# A fitted model's guesses for real and hypothetical materials (not calculations)

Ti2Ta4Ge3C3 in #123 by ML-r2SCAN -> shear modulus G 94 GPa
ZnIn6Ga8Ag3 in #9 by ML-r2SCAN -> shear modulus G 14.0 GPa
Zr2Nb5S2 in #139 by ML-r2SCAN+rVV10 -> shear modulus G 51 GPa
Ti3AlSn in #129 by ML-r2SCAN -> shear modulus G 58 GPa